Approximate values: calculated results with some random noise added.

The approximate PBE0 data give the E_bind for In(Hf)^- + Cu(i)^3+ ⇌ (In(Hf)–Cu(i))^2+ (positive if bound) for an interstitial copper atom adjacent to an indium-on-hafnium substitution in baddeleyite-type HfO2 as 0.9 eV.
For reference, the approximate r2SCAN+rVV10 with HSE06 band edges Schottky barrier to the valence band for the orthorhombic Cr3C2(001)/orthorhombic Ag2O3(010) interface (remark: this method failed a lab check: a barrier's change between two metals on one substrate) is 1.14 eV.
Approximate r2SCAN meta-GGA predicts the relative energy ΔE at the substitutional Sb site in the third atomic layer of GaSb (main interface site taken as zero) for substitutional P on the Sb site at the InAs/GaSb(001) interface (sheet concentration of 1.33×10¹⁴ atoms/cm²) to be 0.12 eV.
The approximate HSE06 hybrid DFT number for the E_bind for neutral pair from neutral constituents (positive if bound) of sulfur on a lattice site adjacent to platinum on a lattice site in Si is 1.59 eV.
With approximate r2SCAN (VASP, relaxed), the n-SBH change for an amorphous Ti0.50Si0.50 contact on Si (sample 11) with Ga in place of the Si atom at site 1 in the film (adjacent to 6 Ti and 2 Si) is about 0.09 eV.
[approximate r2SCAN meta-GGA] The upper limit of the migration energy for three-dimensional diffusion for manganese diffusing interstitially in rhombohedral YOF (charge state +2, unpaired electrons: 5) (remark: In r2SCAN the search met a form with two or more host atoms on other elements' sites, 2.6 eV under the path's top) is 2.9 eV.
Note on As migration by the interstitial mechanism in HfO2 (Pca21, polar orthorhombic, charge +5): upper-bound migration barrier for 2D percolation within the (0 1 0) plane with approximate r2SCAN meta-GGA is about 3.14 eV.
Entry for Ge on Si's site next to interstitial H in β-Si3N4 (P63/m): approximate r2SCAN meta-GGA E_bind for Ge(Si)^0 + H(i)^- ⇌ (Ge(Si)–H(i))^- (positive if bound) = 1.11 eV.
For reference, the approximate r2SCAN+rVV10 with HSE06 band edges valence band step from Ca4Al6O13 to BaTiO3 for the orthorhombic BaTiO3(100)/cubic Ca4Al6O13(100) interface is -0.96 eV.
